Approximate values: calculated results with some random noise added.

Note that the approximate HSE06 metastable Ec − ε(-/2-) for a vacancy of Zr next to interstitial H in ZrSiO4 (I41/amd) is 3.86 eV.
In approximate r²SCAN, the three-dimensional migration energy associated with Va(Mg)-mediated Al(Mg) diffusion in magnesium monoxide (MgO) (Fm-3m, rock-salt, q=-1) is 1.55 eV.
Result for O in an interfacial interstitial site of the Ge-on-Si(001) heterostructure (1.69 × 10¹⁴ atoms per square centimeter) (remark: a nearly equal site gives another shift), approximate HSE06 level, E_seg (from bulk Ge): -1.7 eV.
Result for Ga on Al's site next to Mg on Al's site in θ-Al2O3 (C2/m), approximate PBE0 level, E_bind (Ga(Al)^{0} + Mg(Al)^{-} → (Ga(Al)-Mg(Al))^{-}, isolated defects minus complex): about -0.2 eV.
For the valence band offset Ev(BaCu2Se2) − Ev(PbTiO3) of a BaCu2Se2(001) [Pnma]/PbTiO3(100) [P4mm] stack, approximate r²SCAN+rVV10 with HSE06 band edges yields 2.25 eV.
